Values estimated by a neural network for materials that may not exist:

Task: estimate the ML-HSE06 result for K₂AgAs [No. 63].
Answer: predicted energy gap 1.80 eV

Task: estimate the ML-r2SCAN+rVV10 result for UTiPd₄ [No. 139] (remark: without LO-TO splitting).
Answer: highest Γ-point phonon frequency 225 cm-1

Q: What does ML-r2SCAN+rVV10 give for PbHgBrF₂ [No. 11]?
A: The CBM effective mass is 0.97 m_e.

Q: What does ML-r2SCAN+rVV10 give for C₁₉H₁₄NOSnS [No. 2]?
A: The CBM effective mass is 5.2 m_e.

Q: What does ML-HSE06 give for the (100) face of caesium diuranate [No. 14] (from the bulk band edges)?
A: The valence band maximum below the vacuum level is 4.15 eV.

Task: estimate the ML-r2SCAN result for Ac₃O₄At [No. 123].
Answer: CBM effective mass 0.34 m_e

Q: What does ML-r2SCAN+rVV10 give for monolayer BiOI on Pt(111)?
A: The work per unit area to rigidly separate the interface is 0.61 J/m^2.

Q: What does ML-r2SCAN+rVV10 give for the (010) face of CuC₄OSH₇Cl [No. 12] (from the bulk band edges)?
A: The valence band maximum below the vacuum level is 5.32 eV.

Q: What does ML-r2SCAN give for Ba₂LaNbBiSbO₁₀ [No. 4]?
A: The predicted energy gap is 3.01 eV.

Task: estimate the ML-r2SCAN result for the (203) surface of HfSnO4 [Pca21].
Answer: valence band maximum below the vacuum level 7.05 eV

Q: What does ML-r2SCAN give for Hf₃Be/HfO₂ (remark: a learned potential made the glass; this method failed a lab check)?
A: The metal gate effective work function is 3.50 eV.

Q: What does ML-r2SCAN, quasi-harmonic to first order give for Mg₂Zn₉Ir₃Pd₃Pt [No. 136]?
A: The mean linear thermal expansion coefficient at 300 K from r2SCAN is 12.0 10⁻⁶/K.

Task: estimate the ML-r2SCAN+rVV10 with HSE06 band edges result for a native Se interstitial in HgCd₃Se₄ [No. 31] (remark: further charges may be stable).
Answer: ε(+/0) − Ev 0.36 eV

Task: estimate the ML-r2SCAN with HSE06 band edges result for interstitial Al in Mg5Al6O14 [C2/m] (in the growth that favours it most) (remark: further charges may be stable).
Answer: formation energy for EF in the middle of the band gap 1.76 eV

Task: estimate the ML-r2SCAN result for Mg₄Te₃S [No. 25].
Answer: r2SCAN-calculated ε_inf 4.81

Task: estimate the ML-r2SCAN result for La₄Ga₆O₁₅ [No. 150] (remark: without LO-TO splitting).
Answer: highest Γ-point phonon frequency 769 cm-1

Q: What does ML-r2SCAN give for Cd₃MgS₄ [No. 156] (temperature: 300)?
A: The directionally averaged lattice thermal conductivity κl at 300 K for a monoisotopic composition (Peierls–Boltzmann equation, r2SCAN) is 9.3 W m-1 K-1.

Task: estimate the ML-r2SCAN+rVV10 result for cubic TbZn(110) grown on tetragonal SnO₂(100), lattice match 3 (remark: this method failed a lab check).
Answer: ideal work of separation 3.60 J/m^2

Q: What does ML-r2SCAN+rVV10 with HSE06 band edges give for monolayer ZrNCl contacted by Cu(111) (remark: this method failed a lab check)?
A: The Schottky barrier Φn is 0.20 eV.

Task: estimate the ML-r2SCAN result for Sr2Pt4In3Si [P-4m2].
Answer: formation energy per atom -0.79 eV per atom

Task: estimate the ML-r2SCAN result for the Pd₂Ge/GaSb(110) interface.
Answer: specific interfacial energy 0.51 J/m^2

Task: estimate the ML model of a learned potential result for amorphous Si62Al38 oxynitride with 40% N.
Answer: dens. 2.77 g/cc

Task: estimate the ML-r2SCAN result for largely disordered Pt₃Sr/HfO₂, with 2 interfacial O atoms per nm² (remark: a learned potential made the glass; this method failed a lab check).
Answer: metal gate effective work function 4.64 eV

Q: What does ML-HSE06 give for amorphous Y₁₇Al₁₃.₂Si₄.₂Ta₃.₄O₆₂.₂ (remark: a learned potential made the glass)?
A: The predicted Eg including tail states is 5.30 eV.